{"compound": "C2H9ClMnN3O3S", "space_group": "P-1", "method": "ML-r2SCAN", "r2SCAN gap without the coupling [eV]": 3.0}
{"compound": "C6H10Cl4N2Pt", "space_group": "P21/c, #14", "method": "ML-r2SCAN", "r2SCAN gap without the coupling [eV]": 2.3}
{"compound": "LiH2AsO2", "space_group": "C2/m, #12", "method": "ML-r2SCAN", "r2SCAN gap without the coupling [eV]": 4.3}
{"compound": "ZnSr3Si2O8", "space_group": "P-3m1, #164", "method": "ML-r2SCAN", "r2SCAN gap without the coupling [eV]": 4.8}
{"compound": "HfTl2Te3O12", "space_group": "R-3m, #166", "method": "ML-r2SCAN", "r2SCAN gap without the coupling [eV]": 2.7}
{"compound": "LiB15", "space_group": "I212121", "method": "ML-r2SCAN", "r2SCAN gap without the coupling [eV]": 1.6}
{"compound": "MnLaRbS3", "space_group": "Cmcm, #63", "method": "ML-r2SCAN", "r2SCAN gap without the coupling [eV]": 2.3}
{"compound": "TaPO4", "space_group": "Pc", "method": "ML-r2SCAN", "r2SCAN gap without the coupling [eV]": 1.7}